# Learned estimates of DFT results for possibly hypothetical materials (not simulated directly)

Formula	Symmetry	Functional	Remark	Result
hexagonal MoS2(0001) on top of FeNi3(110)	-	ML-r²SCAN+rVV10	this method failed a lab check	ideal work of separation 1.58 J/m2
monoclinic Nb28V2Co2PtC2	P2/m	ML-r²SCAN	-	heat of formation -0.13 eV/atom
rhombohedral Y2AuCr16(0001) surface	R3m	ML-r²SCAN	-	specific surface energy 1.80 J/m2
film of Pd3Sb on a-ZrO2	-	ML-r²SCAN	a learned potential made the glass	unrelaxed W_sep 0.54 J/m2